Machine-learning estimates, not calculations

[surrogate HSE06] monoclinic HfO2, N_O-Sc_Hf complex: binding energy (positive if they attract) (Fermi level at the host's own trapped hole's level) = 1.22 eV
[ML-estimated HSE06] 4H-SiC, complex of arsenic in place of one silicon atom and gallium substituting for carbon: energy gain upon As_Si(+1) + Ga_C(0) → As_Si–Ga_C(+1) = 0.62 eV
[ML-predicted HSE06] wurtzite GaN (P63mc), nearest-neighbor pair of substitutional Zn on the Ga sublattice and Y substituting for Ga: binding energy of the pair in charge state -1 = 0.05 eV
[ML-predicted HSE06] α-Al2O3 (R-3c), Mn on Al's site next to interstitial N: binding energy for Mn_Al(+1) + N_i(+1) → Mn_Al–N_i(+2) = 0.26 eV
[ML-HSE06] monoclinic ZrO2, single Te atom replacing O and a single Ba atom replacing Zr on neighbouring sites: charge-neutral pair binding energy = 2.67 eV
[ML-estimated HSE06] α-quartz SiO2, C_Si-Si_i complex: reaction energy gain for C_Si(0) + Si_i(0) → C_Si–Si_i(0) = 2.94 eV
[ML-HSE06] monoclinic Ga2O3, extra Li atom between lattice sites as a nearest neighbour of the Ga_O substitutional defect: binding energy when E_F lies at the conduction band's bottom = 0.75 eV
[ML-estimated HSE06] diamond-cubic Ge, nearest-neighbor pair of a N_i interstitial and substitutional Si on the Ge sublattice: binding energy for Si_Ge(0) + N_i(0) → Si_Ge–N_i(0) = 0.49 eV
[surrogate HSE06] rutile GeO2 (P42/mnm), Fe_Ge-K_i pair: binding energy (positive if they attract) (Fe_Ge(-1) + K_i(+1) → Fe_Ge–K_i(0)) = 0.61 eV
[ML-estimated HSE06] 2H-MoS2, Mo_i interstitial beside Ni at a Mo site: binding energy (positive if they attract) (Fermi level at mid-gap) = 2.16 eV
[surrogate HSE06] HfZrO4 (Pc), Al on Zr's site next to Ca on Hf's site, an ordered alloy: binding energy (positive if they attract) (Al_Zr(-1) + Ca_Hf(0) → Al_Zr–Ca_Hf(-1)) = 1.11 eV
[ML-estimated HSE06] BN (F-43m), As on B's site next to interstitial Li: binding energy (positive if they attract) (As_B(0) + Li_i(+1) → As_B–Li_i(+1)) = 1.05 eV